# A fitted model's guesses for materials that may not exist

Calculations on AgCrO2(TaO4) (Pnma) with ML-DD-r2SCANH with spin-orbit coupling yield a DD-r²SCANH E_g(min. direct) − E_g(fundamental) of 0.025 eV.